Surrogate-model predictions

Calculations on a defect pair of a Se atom occupying an O lattice site and a Sn atom occupying a Sr lattice site in tetragonal strontium titanium oxide with ML-estimated hybrid DFT (HSE06) yield an Eb (positive means attraction) for Se_O (q = 0) + Sn_Sr (q = 0) → (Se_O–Sn_Sr) (q = 0) of 0.36 eV.

With ML-estimated hybrid DFT (HSE06), we obtain for a defect pair of a Ga atom occupying a Si lattice site and a N atom occupying a Si lattice site in zinc-blende GeSi (long-range-ordered alloy) an Eb (positive means attraction) for Ga_Si (q = -1) + N_Si (q = -1) → (Ga_Si–N_Si) (q = -2) of -0.1 eV.

Calculations on a hafnium divacancy in m-hafnium dioxide with surrogate hybrid DFT (HSE06) yield an Eb (positive means attraction) for V_Hf (q = 0) + V_Hf (q = 0) → (V_Hf–V_Hf) (q = 0) of 1.13 eV.

With surrogate hybrid DFT (HSE06), we obtain for a vacancy of Se next to interstitial Na in 2H-WSe2 in P63/mmc an Eb (positive means attraction) for Fermi level at the valence band maximum of 0.34 eV.

With ML-hybrid DFT (HSE06), we obtain for a defect pair of a Mo atom occupying a Sn lattice site and a C interstitial in rutile stannic oxide an Eb (positive means attraction) for neutral pair from neutral constituents of 1.35 eV.

With surrogate hybrid DFT (HSE06), we obtain for a defect pair of an As antisite on the Ga site and a Be atom occupying a Ga lattice site in cubic gallium(III) arsenide an Eb (positive means attraction) for As_Ga (q = +1) + Be_Ga (q = -1) → (As_Ga–Be_Ga) (q = 0) of 0.3 eV.

Calculations on a defect pair of a La atom occupying a Ga lattice site and a Na atom occupying a Ga lattice site in CuAu-type As2GaIn (long-range-ordered alloy) with estimated hybrid DFT (HSE06) yield an Eb (positive means attraction) for Fermi level in the middle of the gap of -0.02 eV.

Calculations on O on C's site next to interstitial Na in C in Fd-3m with estimated hybrid DFT (HSE06) yield an Eb (positive means attraction) for O_C (q = 0) + Na_i (q = +1) → (O_C–Na_i) (q = +1) of 1.48 eV.

With ML-estimated hybrid DFT (HSE06), we obtain for Ba on Hf's site next to Ca on Hf's site in HfZrO4 in Pc (an ordered alloy) an Eb (positive means attraction) for Ba_Hf (q = 0) + Ca_Hf (q = 0) → (Ba_Hf–Ca_Hf) (q = 0) of 1.11 eV.

With surrogate hybrid DFT (HSE06), we obtain for N on Si's site next to interstitial Cl in 4H-SiC in P63mc an Eb (positive means attraction) for Fermi level at the conduction band minimum of 1.57 eV.

Calculations on a defect pair of a C atom occupying a N lattice site and a Fe atom occupying an Al lattice site in w-aluminum nitride with ML-predicted hybrid DFT (HSE06) yield an Eb (positive means attraction) for C_N (q = -1) + Fe_Al (q = -1) → (C_N–Fe_Al) (q = -2) of -0.71 eV.

Calculations on Re on In's site next to interstitial H in bixbyite In2O3 in Ia-3 with ML-predicted hybrid DFT (HSE06) yield an Eb (positive means attraction) for neutral pair from neutral constituents of -0.07 eV.